Calculated results with some random noise added

[approximate DFT-HSE06] ordered Hf0.5Zr0.5O2 in Pc, no. 7, Al_{Zr}-Sr_{Hf} pair, long-range-ordered alloy (remark: the host may rearrange around Al_Zr–Sr_Hf(0)): pairing energy (positive means attraction) for neutral pair from neutral constituents = 1.39 eV
[approximate DFT-HSE06] corundum (alumina), Ga_{Al}-Ge_{Al} pair (remark: some electrons of Ga_Al–Ge_Al(-3) may be the host's own; some electrons of Ga_Al(-2) may be the host's own): pairing energy (positive means attraction) for Ga_{Al}^{2-} + Ge_{Al}^{-} → (Ga_{Al}–Ge_{Al})^{3-} = -0.46 eV
[approximate DFT-HSE06] carbon (C) in Fd-3m, no. 227, Sn_{C}-Sn_{C} pair (remark: Sn_C–Sn_C(0) may not be converged): pairing energy (positive means attraction) for neutral pair from neutral constituents = -4.49 eV
[approximate DFT-HSE06] β-Ga2O3 in C2/m, S on O's site next to Zn on Ga's site: pairing energy (positive means attraction) for neutral pair from neutral constituents = 0.53 eV
[approximate DFT-HSE06] wurtzite gallium nitride, Al_{Ga}-As_{N} pair: pairing energy (positive means attraction) for Al_{Ga}^{0} + As_{N}^{+} + h⁺ → (Al_{Ga}–As_{N})^{2+} = -0.35 eV
[approximate DFT-HSE06] hexagonal lanthanum oxide, F_{O}-N_{O} pair (remark: the host may rearrange around F_O–N_O(+5); F_O–N_O(+5) may not be converged; N_O(+4) may not be converged): pairing energy (positive means attraction) for F_{O}^{+} + N_{O}^{4+} → (F_{O}–N_{O})^{5+} = -0.62 eV
[approximate DFT-HSE06] fluorite calcium fluoride, Na_{Ca}-Na_{Ca} pair: pairing energy (positive means attraction) for Na_{Ca}^{-} + Na_{Ca}^{-} → (Na_{Ca}–Na_{Ca})^{2-} = -0.31 eV
[approximate DFT-HSE06] 4H-silicon carbide in P63mc, no. 186, Sc_{Si}-V_{C} pair: pairing energy (positive means attraction) for neutral pair from neutral constituents = 4.09 eV
[approximate DFT-HSE06] β-Si3N4 in P63/m, C on N's site next to Ti on Si's site: pairing energy (positive means attraction) for C_{N}^{-} + Ti_{Si}^{0} → (C_{N}–Ti_{Si})^{-} = 0.21 eV
[approximate DFT-HSE06] monoclinic hafnium oxide in P21/c, no. 14, Sr_{Hf}-Zr_{Hf} pair: pairing energy (positive means attraction) for Sr_{Hf}^{-} + Zr_{Hf}^{0} → (Sr_{Hf}–Zr_{Hf})^{-} = -0.02 eV
[approximate DFT-HSE06] diamond cubic silicon, Sb_{Si}-Se_{Si} pair: pairing energy (positive means attraction) for Fermi level at the valence band maximum = -0.83 eV
[approximate DFT-HSE06] Si2N2O in Cmc21, F on O's site next to interstitial H: pairing energy (positive means attraction) for F_{O}^{-} + H_{i}^{-} → (F_{O}–H_{i})^{2-} = 0.26 eV
[approximate DFT-HSE06] zinc-blende Si0.5Ge0.5, Sn_{Ge}-V_{Ge} pair, long-range-ordered alloy (remark: Sn_Ge–v_Ge(0) can rearrange into a lower defect; Sn_Ge(0) can rearrange into a lower defect; v_Ge(0) can rearrange into a lower defect): pairing energy (positive means attraction) for Sn_{Ge}^{0} + V_{Ge}^{0} → (Sn_{Ge}–V_{Ge})^{0} = 1.03 eV
[approximate DFT-HSE06] HfSiO4 in I41/amd, F on O's site next to Ti on Hf's site: pairing energy (positive means attraction) for F_{O}^{+} + Ti_{Hf}^{0} → (F_{O}–Ti_{Hf})^{+} = 0.22 eV
[approximate DFT-HSE06] B3 aluminum arsenide, O_{As}-V_{Al} pair (remark: v_Al can rearrange into a lower defect): pairing energy (positive means attraction) for O_{As}^{+} + V_{Al}^{3-} → (O_{As}–V_{Al})^{2-} = 2.85 eV
[approximate DFT-HSE06] wurtzite aluminum nitride, Be_{Al}-V_{N} pair: pairing energy (positive means attraction) for Be_{Al}^{-} + V_{N}^{0} → (Be_{Al}–V_{N})^{-} = 0.73 eV
[approximate DFT-HSE06] zircon (ZrSiO4), P_{Si}-V_{Si} pair (remark: P_Si–v_Si can rearrange into a lower defect; v_Si can rearrange into a lower defect): pairing energy (positive means attraction) for P_{Si}^{+} + V_{Si}^{4-} → (P_{Si}–V_{Si})^{3-} = 0.81 eV
[approximate DFT-HSE06] cubic gallium arsenide, Be_{Ga}-V_{Ga} pair (remark: Be_Ga–v_Ga(0) can rearrange into a lower defect; the host may rearrange around Be_Ga–v_Ga(0); Be_Ga–v_Ga can rearrange into a lower defect; v_Ga can rearrange into a lower defect): pairing energy (positive means attraction) for neutral pair from neutral constituents = 0.52 eV
[approximate DFT-HSE06] IGZO (InGaZnO4) in P2/m, no. 10, Ga_{Zn}-Zn_{Ga} pair, long-range-ordered alloy: pairing energy (positive means attraction) for neutral pair from neutral constituents = 2.89 eV
[approximate DFT-HSE06] wurtzite beryllium oxide, H_{i}-H_{i} pair: pairing energy (positive means attraction) for H_{i}^{-} + H_{i}^{-} → (H_{i}–H_{i})^{2-} = -0.48 eV
[approximate DFT-HSE06] monoclinic zirconia in P21/c, no. 14, F_{O}-N_{O} pair (remark: F_O–N_O(+6) may not be converged): pairing energy (positive means attraction) for F_{O}^{+} + N_{O}^{5+} → (F_{O}–N_{O})^{6+} = -0.46 eV
[approximate DFT-HSE06] tetragonal rutile tin dioxide, Sb_{Sn}-Zn_{Sn} pair: pairing energy (positive means attraction) for Sb_{Sn}^{+} + Zn_{Sn}^{0} → (Sb_{Sn}–Zn_{Sn})^{+} = 0.01 eV
[approximate DFT-HSE06] bixbyite yttrium oxide, Al_{Y}-V_{Y} pair: pairing energy (positive means attraction) for Al_{Y}^{0} + V_{Y}^{3-} → (Al_{Y}–V_{Y})^{3-} = 0.3 eV
[approximate DFT-HSE06] cubic indium oxide, Zr_{In}-V_{In} pair: pairing energy (positive means attraction) for neutral pair from neutral constituents = 1.37 eV
[approximate DFT-HSE06] zinc-blende gallium antimonide in F-43m, no. 216, Si_{Sb}-Zn_{Ga} pair: pairing energy (positive means attraction) for Fermi level at the conduction band minimum = -0.18 eV
[approximate DFT-HSE06] α-quartz silica, Al_{Si}-Na_{i} pair (remark: the host may rearrange around Al_Si–Na_i(-2); some electrons of Al_Si–Na_i(-2) may be the host's own; the host may rearrange around Na_i(-1)): pairing energy (positive means attraction) for Al_{Si}^{-} + Na_{i}^{-} → (Al_{Si}–Na_{i})^{2-} = -0.19 eV